# A fitted model's guesses for known or invented materials

| Compound | Space group | Functional | B_0 [GPa] |
|---|---|---|---|
| Ba₂LiLa₅Pt₂O₁₂ | C2/c, no. 15 | ML-r2SCAN | 119 |
| Na3Zr12Se8N8 | P2/m | ML-r2SCAN | 87 |